# Estimates from a network trained on simulations for real and hypothetical materials

compound, space group, system, method, remark, trap level Et − Ev (0/+1) [eV]
Rb2Ta4O11, "R-3c, No. 167", Pd dopant on a Ta site, ML-DD-RSH-CAM, further charges may be stable, 1.6
Sr3Ga2P4, "C2/c, No. 15", N dopant on a P site, ML-HSE06, further charges may be stable, 0.0